# Machine-learning estimates (not first-principles results)

ML-r2SCAN meta-GGA run on MgAgCoAs2 [P3m1], (11-20) surface finished: γ_surf = 0.7 J m⁻²
ML-r²SCAN+rVV10 run on Sr2In2Nb3O10 [I4/mmm], (0 0 1) surface plane finished: work function φ = 3.5 eV
ML-r²SCAN+U run on Na2NiSi4O10 [P2/c] finished: mh = 13 m_0
ML-r²SCAN+rVV10 run on 2L-LuOBr (remark: this method failed a lab check) finished: W_sep = 0.27 J m⁻²
ML-r2SCAN meta-GGA run on V5ZnC4 [P63/mmc] finished: formation enthalpy = -0.5 eV atom⁻¹
ML-r²SCAN+rVV10 with HSE06 band edges run on Ti3AlC(110)/Ba2ZrO4(001) (remark: this method failed a lab check) finished: electron injection barrier = 0.2 eV
ML-r2SCAN meta-GGA run on amorphous Ti0.62Co0.26Nb0.12 (remark: a learned potential made the glass) finished: mass density ρm = 6.1 g/cm^3
ML-r²SCAN+rVV10 run on TaMoN(001) deposited on Nb21S8(100) (remark: this method failed a lab check) finished: ideal work of separation = 2.5 J m⁻²